Output of a DFT surrogate for known or invented materials:

crystal & space group & system & method & remark & result \\
\hline
K5TaO5 & C2/c & H_{i} & an ML model of the study of a defect (r2SCAN, against HSE06's band edges) & further charges may be stable & defect's formation energy in mid-gap, under the growth that favours it 0.54 eV \\
AgCu7W8O8Cl8 & Cm & - & ML-r2SCANh & - & estimated band gap 1.71 eV \\
Ga4SiS4(111) slab & Pa-3 & - & ML-DFT (r2SCAN) & - & surface energy 0.71 J/m² \\
MgGe3(11-20) slab & P3m1 & - & ML-DFT (r2SCAN) & - & surface energy 0.70 J/m² \\
Sr5Ta4O15 & P-3m1 & neutral O vacancy, O-rich & ML-DFT (r2SCAN) & - & formation energy 6.41 eV \\
Nb7Pt6 & R-3m & paired Pt-on-Nb and Nb-on-Pt antisites, charge: 0 & ML-DFT (r2SCAN) & - & energy to exchange two nearby atoms 0.94 eV \\
Pbcn Rh2O3(100) on Fm-3m RbI(100) & - & - & ML-r2SCAN+rVV10 with HSE06 band edges & - & valence offset (film less substrate) 1.51 eV \\
Mn2FeCo2Si3 & Immm & - & ML-DFT (r2SCAN) & - & plasma frequency 2.78 eV \\
monolayer Bi2Te3 on Pd(100) & - & - & ML-r2SCAN+rVV10 & - & unrelaxed work of separation 2.42 J/m² \\
ZnO/AlGaN (87.5% Al) (substrate: Mg0.125Zn0.875O(0001)) & - & - & ML-HSE06 with spin–orbit coupling & this method failed a lab check & hole barrier from the first layer into the second 0.42 eV \\
AgCuSc2Te2Se2 & C2 & neutral Te vacancy, Te-rich & ML-r2SCAN+rVV10 & - & formation energy 2.42 eV \\
Al2GeO5 & I41/amd & Ge migration by the interstitial mechanism, charge: 2, path: the easiest & ML-r2SCAN on a learned potential's paths & - & migration barrier 0.97 eV \\
Co2TiO5 & Cmcm & Fe_{Ti} & ML-hybrid DFT (HSE06) & further charges may be stable & transition level above valence band (+1/0) 0.37 eV \\
NbSe2 (0001) on top of Rb2S3 (110) & - & - & ML-r2SCAN+rVV10 with HSE06 band edges & this method failed a lab check & electron barrier 1.91 eV \\
Zr2FePt & P4/mmm & - & ML-DFT (r2SCAN) & - & plasma frequency 4.82 eV \\
ordered Ca0.5Ba0.5Se & R-3m & V_{Se}⁰, Se-rich limit & ML-DFT (r2SCAN) & - & formation energy 4.99 eV \\
W9Si5 & R-3 & - & ML-DFT (r2SCAN) & - & plasma frequency 3.06 eV \\
PbZr0.5Hf0.5O3/CaHf0.25Ti0.75O3 (substrate: SrTiO3(001)) & - & - & an ML model of a dielectric-dependent hybrid with spin–orbit coupling & this method failed a lab check & electron barrier from the first layer into the second 0.00 eV \\
LiNpSe2 & R-3m & - & ML-DFT (r2SCAN) & - & formation energy -1.74 eV per atom \\
ZrTaSi & Fm-3m & paired Zr-on-Si and Si-on-Zr antisites, charge: 0 & ML-DFT (r2SCAN) & - & energy to exchange two nearby atoms 3.33 eV \\
NaTlSrTe3 & P21/m & - & ML-hybrid DFT (HSE06) & - & estimated band gap 0.73 eV \\
NaSrMnH6 & F-43m & calculated at 300 K & ML-DFT (r2SCAN) & - & isotopically pure lattice thermal conductivity 4.4 W/(m K) \\
β-(In0.125Ga0.875)2O3/β-Al1.25In0.25Ga0.5O3 (substrate: β-AlIn0.25Ga0.75O3(010)) & - & - & an ML model of a dielectric-dependent hybrid with spin–orbit coupling & this method failed a lab check & hole barrier from the first layer into the second 0.12 eV \\
Ba2Ti5O9 & P-42m & - & ML-DFT (r2SCAN) & - & estimated band gap 0.00 eV \\
Y2Mg22Sn15Bi3As4 & R-3m & - & ML-DFT (r2SCAN) & - & formation energy -0.36 eV per atom \\
non-crystalline ZrLaON (28.2 at.% Zr, 12.1 at.% La, 29.8 at.% O and 29.8 at.% N) & - & - & ML-DFT (r2SCAN) & a learned potential made the glass & static dielectric constant 28.4 \\
Na5Li5Np2O12 & Cmm2 & - & ML-hybrid DFT (HSE06) & - & estimated band gap 2.90 eV \\
β-(Al0.375Ga0.625)2O3/β-(In0.125Ga0.875)2O3 (substrate: β-Al0.75Ga1.25O3(−201)) & - & - & an ML model of a dielectric-dependent hybrid with spin–orbit coupling & this method failed a lab check & hole barrier from the first layer into the second -0.31 eV \\
amorphous Zn48Ta42P10 oxide & - & - & ML-DFT (r2SCAN) & a learned potential made the glass & static dielectric constant 14.5 \\
InMoO4(O2) & P21/m & - & ML-r2SCAN+rVV10, without spin-orbit coupling, averaged at 300 K, over all directions & - & mean hole mass 9.6 mₑ \\
Nb2SiC & P63/mmc & silicon vacancy migration, path: the easiest & ML-r2SCAN on a learned potential's paths & - & migration barrier 0.97 eV \\
U3NbC4 & Pm-3m & (100) surface & ML-DFT (r2SCAN) & - & surface energy 1.43 J/m² \\